Estimates, from a fitted model

Columns: ML-estimated total thermal conductivity [W/(m K)]; ML-estimated volume per atom [Å³]; ML-estimated enthalpy of formation from the elements [eV/atom]
K2Hf6O13 = 3.1, 13.4, -3.60
CdSiPAs = 6.5, 22, -0.23
Cd0.97Hg0.03Te = 2.9, 33, -0.49
Sn0.6Ag0.4Au7 = 60, 17.3, -0.02
RbBiW2O8 = 1.4, 14.5, -2.05
Zn4GeP4 = 3.9, 18.8, -0.33
RbZn3Br7 = 0.58, 31, -1.32
Sr3NiTa2O9 = 2.7, 12.6, -3.08